Estimated by a model fitted to DFT

[ML-predicted HSE06] 4H-SiC (P63mc), boron substituting for carbon next to chlorine in place of one silicon atom: complex binding energy, B_C(-1) + Cl_Si(+2) → B_C–Cl_Si(+1) = 2.44 eV